Estimates for ideal, clean interfaces

Within ML-estimated r2SCAN+rVV10, MoGe2 (001) on top of Nb3Te4 (10-10) is found to have a work of interfacial separation of 1.64 J/m².

Within ML-estimated r2SCAN+rVV10, CaTiO3 (100) on top of La2Hf2O7 (110) is found to have a work of interfacial separation of 1.03 J/m².

Within ML-estimated r2SCAN+rVV10, MgTi2O5 (001) on top of Rb2PtS2 (013) is found to have a work of interfacial separation of 0.79 J/m².

Within ML-estimated r2SCAN+rVV10, Nb3Pt (110) on top of Fe3Al2Si4 (010) is found to have a work of interfacial separation of 4.22 J/m².

Within ML-estimated r2SCAN+rVV10, TcP3 (100) on top of rhombohedral Ga2O3 (10-11) is found to have a work of interfacial separation of 1.63 J/m².

Within ML-estimated r2SCAN+rVV10, Ba2Nb5O9 (001) on top of DyCl3 (001) (remark: this method failed a lab check: work of separation) is found to have a work of interfacial separation of 0.94 J/m².

tetragonal YSi2 (001) on top of RbGeI3 (110) was studied in ML-estimated r2SCAN+rVV10 (remark: this method failed a lab check: work of separation), where its work of interfacial separation equals 0.31 J/m².

Cu (100) on top of Sc5Ge3 (10-11) was studied in ML-estimated r2SCAN+rVV10, where its work of interfacial separation equals 2.51 J/m².

Within ML-estimated r2SCAN+rVV10, Nb (110)/LaInO3 (001) (remark: this method failed a lab check: a work of adhesion's change between two substrates) is found to have a work of separation (WoS) of 3.57 J/m².

Fd-3m LiGa(111) on Fm-3m TiC(100) was studied in ML-estimated r2SCAN+rVV10, where its work of interfacial separation equals 1.59 J/m².

Au (111) on top of Ni3Se2 (10-11) was studied in ML-estimated r2SCAN+rVV10, where its work of interfacial separation equals 1.27 J/m².

Within ML-estimated r2SCAN+rVV10, Sn (110) on top of Ti5Si4 (100) is found to have a work of interfacial separation of 2.38 J/m².

LaCuO3 (01-12) on top of Co2MnGe (100) was studied in ML-estimated r2SCAN+rVV10, where its work of interfacial separation equals 5.11 J/m².

Mo (100) on top of LaCu2 (10-10) was studied in ML-estimated r2SCAN+rVV10, where its work of interfacial separation equals 3.77 J/m².

Within ML-estimated r2SCAN+rVV10, LaCuOS (101) on top of ZrS3 (001) is found to have a work of interfacial separation of 0.58 J/m².

Within ML-estimated r2SCAN+rVV10, Fm-3m Co2FeAl(111) on Pnma PtSi(101) is found to have a work of interfacial separation of 4.28 J/m².

Within ML-estimated r2SCAN+rVV10, Hf2Si (211) on top of Fe2B (101) is found to have a work of interfacial separation of 4.05 J/m².

Within ML-estimated r2SCAN+rVV10, Pm-3m FeCo(110) on Fd-3m Si(111) (remark: this method failed a lab check: work of separation) is found to have a work of interfacial separation of 3.35 J/m².

Within ML-estimated r2SCAN+rVV10, LaCu2 (0001) on top of Sr3GaN3 (0001) (remark: this method failed a lab check: work of separation) is found to have a work of interfacial separation of 1.76 J/m².

Within ML-estimated r2SCAN+rVV10, Fe (110)/ε-TaN-structured TaN (11−20) (remark: this method has passed no lab check, and failed one on pairs that react) is found to have a work of separation (WoS) of 3.18 J/m².

Within ML-estimated r2SCAN+rVV10, InTe (111) on top of Sb2Te2Se (0001) (remark: this method failed a lab check: work of separation) is found to have a work of interfacial separation of 0.44 J/m².

Within ML-estimated r2SCAN+rVV10, TiAl (001) on top of TaAs (103) is found to have a work of interfacial separation of 4.07 J/m².

LaPd3 (111) on top of ZnSe (110) was studied in ML-estimated r2SCAN+rVV10 (remark: this method failed a lab check: work of separation), where its work of interfacial separation equals 1.12 J/m².

ZnO2H2 (101) on top of rhombohedral Al2O3 (01-12) was studied in ML-estimated r2SCAN+rVV10, where its work of interfacial separation equals 1.45 J/m².

Within ML-estimated r2SCAN+rVV10, CoPt (001) on top of ScAl3 (100) is found to have a work of interfacial separation of 4.08 J/m².

R32 Ni3Se2(10-11) on Fm-3m PrN(100) was studied in ML-estimated r2SCAN+rVV10 (remark: this method failed a lab check: work of separation), where its work of interfacial separation equals 1.1 J/m².

Within ML-estimated r2SCAN+rVV10, monoclinic MoO2 (10-1) on top of Pd4S (110) is found to have a work of interfacial separation of 1.58 J/m².

Within ML-estimated r2SCAN+rVV10, P63/mmc Mg(0001) on Imma BaAg2(011) is found to have a work of interfacial separation of 1.08 J/m².

V (110)/NaCl (110) was studied in ML-estimated r2SCAN+rVV10 (remark: this method failed a lab check: a work of adhesion's change between two substrates), where its work of separation (WoS) equals 0.76 J/m².

Within ML-estimated r2SCAN+rVV10, TiAlN2 (110) [rock salt (100)] on top of TiNiSn (110) (remark: this method failed a lab check: work of separation) is found to have a work of interfacial separation of 1.83 J/m².

Ga (010)/PtCoO2 (11−20) was studied in ML-estimated r2SCAN+rVV10 (remark: this method has passed no lab check, and failed one on pairs that react), where its work of separation (WoS) equals 2.54 J/m².

Ti3AlN (100) on top of Zr3Te (100) was studied in ML-estimated r2SCAN+rVV10, where its work of interfacial separation equals 2.96 J/m².